Estimates for ideal, clean interfaces

Compound & Method & Remark & Work of separation [J m-2] \\
\hline
tetragonal MoO2(100) on ilmenite-type CaSnO3(01-12) & ML-r2SCAN+rVV10 & this method failed a lab check: work of separation & 1.02 \\
film of Sr(111) on B-terminated AlB2(0001) & ML-r2SCAN+rVV10 & this method has passed no lab check, and failed one on pairs that react & 2.7 \\
I4/m Zr5Te4(100) on P21/c LaTaO4(001) & ML-r2SCAN+rVV10 & this method failed a lab check: work of separation & 0.5 \\
hexagonal PdTe(10-10) on hexagonal BeO(10-10) & ML-r2SCAN+rVV10 & this method failed a lab check: work of separation & 0.27 \\
PbFCl-type LaSF(001) on zircon-type HfSiO4(110) & ML-r2SCAN+rVV10 & - & 0.61 \\
bcc Mo(110) on monoclinic Ni3Sn4(001) & ML-r2SCAN+rVV10 & - & 3.56 \\
rhombohedral RbPrSe2(10-14) on orthorhombic GeSe(100) & ML-r2SCAN+rVV10 & - & 0.47 \\
CrB-type NiB(010) on InSe(0001) [P-6m2] & ML-r2SCAN+rVV10 & this method failed a lab check: work of separation & 0.43 \\
monoclinic NbAs2(20-1) on hexagonal Hf(10-10) & ML-r2SCAN+rVV10 & - & 3.71 \\
fcc Pt(100) on tetragonal Ta2B(001) & ML-r2SCAN+rVV10 & - & 6.66 \\
Fm-3m YH2(111) on Pm-3m TiRe(111) & ML-r2SCAN+rVV10 & - & 2.66 \\
I41/amd YSi2(001) on P4/nmm BiOBr(001) & ML-r2SCAN+rVV10 & this method failed a lab check: work of separation & 0.45 \\